Properties predicted by machine learning

ML-r²SCAN+rVV10 with HSE06 band edges run on 1L-BiOBr in contact with Cu(110) (remark: this method failed a lab check) finished: electron barrier = -0.58 eV
ML-r2SCAN run on Gd4Ga6CO12 [P1] finished: hole mass = 2.69 m_e
ML-r2SCAN run on La4LuScGa2O12 [R-3] finished: electronic permittivity = 4.58
ML-HSE06 run on TlHClF [Ima2], Pb replacing Tl (remark: further charges may be stable) finished: transition level above valence band (0/-1) = 3.33 eV
ML-r²SCAN with hybrid band edges run on a-GeO1.71N0.19/1L-MoTe2 (remark: a learned potential made the glass; this method failed a lab check) finished: electron barrier = -0.01 eV
ML-r²SCAN+U and HSE06 run on Sr2CoMoO6 [P2_1/c] finished: static dielectric constant = 22.9
ML-r2SCAN run on LiMgPdAl [P4/nmm] finished: shear modulus = 41.6 GPa
ML-r²SCAN+rVV10 run on amorphous B2O3-Li2O-SiO2 (27.2 mol% Li2O and 24.6 mol% SiO2, balance B2O3) (remark: a learned potential made the glass) finished: formation energy = -2.60 eV/atom